Values estimated by a neural network for possibly hypothetical materials (not simulated directly).

With ML-HSE06 with spin–orbit coupling, we obtain for Hg0.0625Cd0.9375S/AlSb on Hg0.0625Cd0.9375S(001) (remark: this method failed a lab check) a VBO (Hg0.0625Cd0.9375S − AlSb) of -1.8 eV.
Calculations on Al0.1875Ga0.8125As/In0.125Ga0.875P on GaAs(001) with ML-HSE06 with spin–orbit coupling (remark: this method failed a lab check) yield a VBO (Al0.1875Ga0.8125As − In0.125Ga0.875P) of 0.2 eV.
Calculations on the InAsP (18.75% P)–InAlAs (75% In) heterointerface on CdS0.75Te0.25(110) with ML-HSE06 with spin–orbit coupling (remark: this method failed a lab check) yield a VBO (InAs0.8125P0.1875 − In0.75Al0.25As) of 0.1 eV.
Calculations on the In0.75Ga0.25As0.75Sb0.25–AlAsSb (75% Sb) heterointerface on GaSb(110) with ML-HSE06 with spin–orbit coupling (remark: this method failed a lab check) yield a VBO (In0.75Ga0.25As0.75Sb0.25 − AlAs0.25Sb0.75) of 0.1 eV.
With ML-HSE06 with spin–orbit coupling, we obtain for the In0.1875Al0.125Ga0.6875N–In0.125Al0.3125Ga0.5625N heterointerface on ZnO(0001) (remark: this method failed a lab check) a VBO (In0.1875Al0.125Ga0.6875N − In0.125Al0.3125Ga0.5625N) of 0.1 eV.
With ML-HSE06 with spin–orbit coupling, we obtain for Al0.875Ga0.125As/Al0.75Ga0.25As0.6875Sb0.3125 on Al0.5Ga0.5As(110) (remark: this method failed a lab check) a VBO (Al0.875Ga0.125As − Al0.75Ga0.25As0.6875Sb0.3125) of -0.7 eV.
Calculations on the InPSb (62.5% Sb)–InSb heterointerface on InSb(110) with ML-HSE06 with spin–orbit coupling (remark: this method failed a lab check) yield a VBO (InP0.375Sb0.625 − InSb) of -0.1 eV.
Calculations on the InGaP (56.25% In)–In0.1875Al0.8125P0.875Sb0.125 heterointerface on GaAs(001) with ML-HSE06 with spin–orbit coupling (remark: this method failed a lab check) yield a VBO (In0.5625Ga0.4375P − In0.1875Al0.8125P0.875Sb0.125) of 0.0 eV.